Surrogate-model predictions

Crystal & Space group & Case & Theory & Remark & Result \\
\hline
diamond & - & nearest-neighbour pair of Al occupying one C site and Mo occupying one C site & ML-HSE06 & - & E_B (neutral) 3.65 eV \\
monoclinic HfO2 & - & Sn at a site normally held by Hf paired with N on the O sublattice at nearest-neighbour distance & surrogate HSE06 & - & binding energy (positive if they attract) (Fermi level at the host's own trapped hole's level) 0.23 eV \\
silicon & - & Fe interstitial paired with Be at an interstitial site at nearest-neighbour distance & ML-estimated HSE06 & shallow levels aren't counted & transition level below conduction band (+2/+1) 1.12 eV \\
HfZrO4 & Pc & nearest-neighbor pair of Y substituting for Hf and a Lu atom occupying a Zr site, an ordered alloy & surrogate HSE06 & - & charge-conserving binding energy for Lu_Zr(0) + Y_Hf(0) → Lu_Zr–Y_Hf(0) 0.71 eV \\